GaAs0.875P0.125/GaAs0.625P0.375 heterojunction on GaAs(001) by ML-HSE06 + SOC (remark: this method failed a lab check) → valence-band offset (GaAs0.875P0.125 minus GaAs0.625P0.375) 0.07 eV
Sr3LiDy2Ta5Ti5O29 (space group P-1) by ML-r²SCAN → total (electronic + ionic) dielectric constant 67
rhombohedral N2CuAl4 (space group R-3m, rhombohedral), neutral Cu vacancy, Cu-rich chemical potentials by ML-r²SCAN → defect formation enthalpy ΔHf 0.63 eV
Mg2Ni6Rh (space group Cmc21) by ML-r²SCAN → heat of formation -0.09 eV/atom
Li2OsCl6 (space group R-3) by ML-HSE06 → estimated VBM–CBM gap 1.51 eV
monoclinic HgZnSeI2 (space group Cm, monoclinic) by ML-r²SCAN → valence-band hole effective mass 0.86 m₀
Os/Ga2AsP (001) Schottky junction by ML-r²SCAN → interfacial energy per unit area (γ_int) 1.93 J/m2
orthorhombic calcium pyrovanadate (space group Ima2, orthorhombic), N incorporated on the O sublattice, in the growth regime where the defect forms most readily by ML-r2SCAN with HSE06 band edges (remark: further charges may be stable) → defect formation energy with EF halfway between the VBM and CBM 3.09 eV
hexagonal germanium(IV) nitride (space group P63/m, hexagonal) by ML-r²SCAN → rigidity modulus 89 GPa
monoclinic Cu2HgGeSeS3 (space group Cm, monoclinic), O at an interstitial site, in the growth regime where the defect forms most readily by ML-r2SCAN with HSE06 band edges (remark: further charges may be stable) → defect formation energy with EF halfway between the VBM and CBM 2.07 eV
β-Al1.25Ga0.75O3/β-Al0.5In0.5GaO3 heterojunction on β-In0.25Ga1.75O3(−201) by an ML model of a dielectric-dependent hybrid + SOC (remark: this method failed a lab check) → valence-band offset (β-Al1.25Ga0.75O3 minus β-Al0.5In0.5GaO3) -0.54 eV
rhombohedral Cs9In5Si7O26 (space group R3, rhombohedral) by ML-r²SCAN → valence-band hole effective mass 19.9 m₀